Output of a DFT surrogate (not first-principles results):

We ran ML-DFT (r2SCAN) on KCrNiAs2 (I-4m2) and found that its B0 is 39 GPa.

We ran ML-r2SCAN+rVV10 on a Mg(0001) coating on rutile-type ZnF2(110) (remark: this method failed a lab check) and found that its interface separation energy is 1.1 J/m^2.

When a Pd(111) coating on cubic perovskite-type KTaO3(110) is calculated with ML-r2SCAN+rVV10 with HSE06 band edges, the Schottky barrier to the conduction band is 0.2 eV.

We ran ML-r2SCAN+rVV10 on LaSe(100)/orthorhombic SiO2(100) (remark: this method failed a lab check) and found that its work of separation per unit area is 2.1 J/m^2.

When InSe(0001) [P-6m2]/Ba3Nb2O8(01-12) is calculated with ML-r2SCAN+rVV10 (remark: this method failed a lab check), the work of separation per unit area is 0.3 J/m^2.

When Ba3As2P (P-62m) (300 K) is calculated with ML-r2SCAN+rVV10, the isotope-pure lattice thermal conductivity (LTC) is 2.5 W/m·K.

When K2NaCeI6 (Fm-3m) is calculated with ML-r2SCAN+rVV10, the formation energy is -1.6 eV per atom.

When Ca4Ti3VGe8Se24 (Ama2) is calculated with ML-r2SCAN and r2SCAN+rVV10, the electronic dielectric constant is 8.